Task: estimate the ML-r2SCAN result for Ag$_{3}$SnF$_{6}$ (space group Pnnm, no. 58).
Answer: imaginary part of the interband dielectric function at 0.5 eV 1.31

Q: What does ML-r2SCAN give for CuNi$_{2}$Se$_{4}$ (space group P31m, no. 157)?
A: The imaginary part of the interband dielectric function at 0.5 eV is 57.

Task: estimate the ML-r2SCAN result for Mg$_{14}$NiGa (space group Amm2, no. 38).
Answer: imaginary part of the interband dielectric function at 0.5 eV 144

Q: What does ML-r2SCAN give for Ba2Sr5In4Au3 (space group Cmce)?
A: The imaginary part of the interband dielectric function at 0.5 eV is 59.

Q: What does ML-r²SCAN+rVV10 give for Sr2RhSbN (space group P4/mmm)?
A: The imaginary part of the interband dielectric function at 0.5 eV is 18.7.

Task: estimate the ML-r2SCAN result for Ba3Zr4Fe5Co2Sn2 (space group R-3).
Answer: imaginary part of the interband dielectric function at 0.5 eV 47

Q: What does ML-r2SCAN give for Ca3CuIr6Ge4 (space group Imm2)?
A: The imaginary part of the interband dielectric function at 0.5 eV is 57.

Q: What does ML-r2SCAN give for Li$_{4}$Y$_{2}$Al$_{6}$Ir$_{3}$ (space group R$\bar{3}$m, no. 166)?
A: The imaginary part of the interband dielectric function at 0.5 eV is 70.